Approximate values from a learned model for materials that may not exist (not first-principles results).

monoclinic Ca2CrGa2BiF15 (Pm, no. 6) was studied in ML-r2SCAN+U, where its distance to the next conduction band of its spin equals 0.3 eV.

hexagonal PuCd3B2 (P6/mmm, no. 191) was studied in ML-r²SCAN, where its wavelength (dip in reflectance) equals 476 nm.

Within ML-r²SCAN, monoclinic Na3Tl2CeS6 (C2/m, no. 12) is found to have a magnetisation of 0.03 T.

Within ML-r2SCAN+rVV10, Sr8C3O (R-3m) is found to have a resistivity times mean free path along worst axis of 110 ×10⁻¹⁶ Ω m².

Within ML-r2SCAN+rVV10, CaI2 (Pbca) is found to have a highest phonon frequency of 211 cm-1.

A missing Ge atom (V_Ge) in hexagonal La3KGeS7 (P63, no. 173) (in the growth that favours it most) was studied in ML-r2SCAN with HSE06 band edges (remark: further charges may be stable), where its formation energy with Fermi level at valence band top (charge -1) equals 4.0 eV.

Within ML-r2SCAN+rVV10, tetragonal AgBiTe2 (I-42d, no. 122) (at 300 K) is found to have a median speed (heat carriers) of 1.07 km/s.

trigonal KInPaCl6 (P-31c, no. 163) was studied in ML-r2SCAN+rVV10, where its vibrational free energy (1000 K) equals -513 meV/atom.

monoclinic Rb3As2 (C2/c, no. 15) was studied in ML-r2SCAN+rVV10, where its bulk over shear modulus equals 2.1.

A neutral Hg vacancy in Hg5(BO3)3F (Pnma) (Hg-rich) was studied in ML-r²SCAN, where its unrelaxed formation energy equals 4.3 eV.

Within ML-r2SCAN+rVV10, orthorhombic MnCo3P4S4 (Pbca, no. 61) is found to have a vibrational free energy (50 K) of 55 meV/atom.

Within ML-r²SCAN, tetragonal ScMn2Ru3 (P4/mmm, no. 123) is found to have a hydrostatic bulk modulus of 179 GPa.